Estimated by a model fitted to DFT

Calculations on the Mg-P pair (Mg_C–P_Si) in 4H-carborundum with estimated DFT-HSE06 yield a binding energy Eb (neutral defects, positive means attraction) of 3.41 eV.

Calculations on the C-Mn pair (C_Al–Mn_Al) in aluminium nitride with ML-DFT-HSE06 yield a binding energy Eb (C_Al• + Mn_Al× ⇌ (C_Al–Mn_Al)•, positive means attraction) of 0.49 eV.

With ML-DFT-HSE06, we obtain for Fe on Ga's site next to interstitial Cr in beta-Ga2O3 (C2/m) a binding energy Eb (neutral defects, positive means attraction) of 0.88 eV.

Calculations on the Y-F pair (Y_Si–Fᵢ) in low quartz (silicon(IV) oxide) with estimated DFT-HSE06 yield a binding energy Eb (Y_Si• + Fᵢ• ⇌ (Y_Si–Fᵢ)••, positive means attraction) of 1.09 eV.

With estimated DFT-HSE06, we obtain for the Mn-Y pair (Mn_Hf–Y_Hf) in baddeleyite-type hafnium(IV) oxide a binding energy Eb (Mn_Hf•• + Y_Hf× ⇌ (Mn_Hf–Y_Hf)••, positive means attraction) of 0.38 eV.

With surrogate DFT-HSE06, we obtain for Si on N's site next to interstitial H in wurtzite GaN (P63mc) a binding energy Eb (Si_N• + Hᵢ• ⇌ (Si_N–Hᵢ)••, positive means attraction) of 0.11 eV.

With ML-predicted DFT-HSE06, we obtain for a substitutional As dopant complexed with vanadium in an interstitial position in elemental silicon a binding energy Eb (As_Si• + vanadiumᵢ× ⇌ (As_Si–vanadiumᵢ)•, positive means attraction) of 0.16 eV.

With ML-DFT-HSE06, we obtain for the I-La pair (I_O–La_Mg) in magnesium monoxide a binding energy Eb (neutral defects, positive means attraction) of 1.5 eV.

With ML-estimated DFT-HSE06, we obtain for the Ge-vacancy pair (Ge_Zr–V_O) in hafnium zirconate (#7) (ordered alloy) a binding energy Eb (Ge_Zr′ + V_O× ⇌ (Ge_Zr–V_O)′, positive means attraction) of 1.76 eV.

Calculations on the Sn-Li pair (Sn_Ga–Liᵢ) in gallium monoarsenide with ML-estimated DFT-HSE06 yield a binding energy Eb (neutral defects, positive means attraction) of -0.05 eV.

With surrogate DFT-HSE06, we obtain for the Li-Na pair (Liᵢ–Naᵢ) in germanium a binding energy Eb (EF at midgap, positive means attraction) of -0.2 eV.

With ML-estimated DFT-HSE06, we obtain for the F-Te pair (F_O–Te_O) in bixbyite diindium trioxide a binding energy Eb (neutral defects, positive means attraction) of 0.31 eV.